Within ML-r2SCAN with hybrid band edges, the a-HfO1.71N0.19–4H-SiC interface (remark: a learned potential made the glass; this method failed a lab check) is found to have an Ec(Hf1O1.71N0.19) - Ec(4H-SiC) of 0.63 eV. the a-Lu0.6Al0.4O1.5–4H-SiC interface was studied in ML-r2SCAN with hybrid band edges (remark: a learned potential made the glass; this method failed a lab check), where its Ec(Lu0.6Al0.4O1.5) - Ec(4H-SiC) equals 0.56 eV. the a-Ca0.7Er0.3O1.15–GaN interface was studied in ML-r2SCAN with hybrid band edges (remark: a learned potential made the glass; this method failed a lab check; 4f levels left out), where its Ec(Ca0.7Er0.3O1.15) - Ec(GaN) equals 1.11 eV. Within ML-r2SCAN with hybrid band edges, amorphous Al0.5B0.5O0.33N0.78 on Ge (remark: a learned potential made the glass; this method failed a lab check) is found to have an Ec(Al0.5B0.5O0.33N0.78) - Ec(Ge) of 2.77 eV. Within ML-r2SCAN with hybrid band edges, the a-Al0.9Lu0.1O1.5–GaN interface (remark: a learned potential made the glass; this method failed a lab check) is found to have an Ec(Al0.9Lu0.1O1.5) - Ec(GaN) of 2.45 eV. the a-Ti0.7Hf0.3S2–InGaP2 interface was studied in ML-r2SCAN with hybrid band edges (remark: a learned potential made the glass; this method failed a lab check), where its Ec(Ti0.7Hf0.3S2) - Ec(InGaP2) equals 0.65 eV. Within ML-r2SCAN with hybrid band edges, the a-Ta0.9La0.1O2.4–single-layer WSe2 interface (remark: a learned potential made the glass; this method failed a lab check) is found to have an Ec(Ta0.9La0.1O2.4) - Ec(WSe2) of 0.45 eV. Within ML-r2SCAN with hybrid band edges, amorphous Si0.7Hf0.3S1.22N0.52 on Si (remark: a learned potential made the glass; this method failed a lab check) is found to have an Ec(Si0.7Hf0.3S1.22N0.52) - Ec(Si) of 1.50 eV.